Machine-learning estimates, not calculations

| Compound | Case | Theory | Remark | Result |
|---|---|---|---|---|
| zinc-blende GaAs | complex of arsenic on the gallium site and a Ti_Ga substitution | ML-predicted HSE06 | - | neutral-state association energy 0.21 eV |
| 3C-SiC | nearest-neighbour pair of the Be_Si substitutional defect and substitutional Ag on the C site | estimated HSE06 | shallow levels aren't counted | -1/-2 level, VBM-referenced 2.18 eV |